1. a-Sn–Mg–Se (12 at.% Sn, 11 at.% Mg and 77 at.% Se): ML-r2SCAN with HSE06's shift (remark: a learned potential made the glass; this method failed a lab check) estimated Tauc gap 1.38 eV
2. a-Te0.58Bi0.42Ox: ML-r2SCAN with HSE06's shift (remark: a learned potential made the glass; this method failed a lab check) estimated Tauc gap 3.53 eV